These calculated values have been blurred a little, so none is exact.

Turning to the complex formed by interstitial hydrogen and a hafnium-for-germanium substitution in quartz-type GeO2 (remark: the host may rearrange around Hf_Ge–H_i(-1)), the approximate PBE0 trap level E_t − E_v (1-/1+) amounts to 4.88 eV.
For a system consisting of Al on La's site in hexagonal La2O3 (P-3m1), the approximate PBE0 trap level E_t − E_v (1-/0) is 5.62 eV.
In the approximate r2SCAN meta-GGA description of the complex formed by interstitial hydrogen and a fluorine-for-oxygen substitution in m-HfO2, the trap level E_t − E_v (2-/0) is 5.0 eV.
For the complex formed by a nitrogen-site vacancy and boron on the nitrogen site in h-BN (P63/mmc, hexagonal), we find the approximate PBE0 trap level E_t − E_v (0/1+) to be about 2.5 eV.
Going by approximate r2SCAN meta-GGA, the trap level E_t − E_v (2+/4+) for S on O's site next to interstitial O in monoclinic HfO2 (P21/c) (remark: S_O–O_i(+4) has rearranged away from the named sites; S_O–O_i(+2) has rearranged away from the named sites) should be about 0.7 eV.
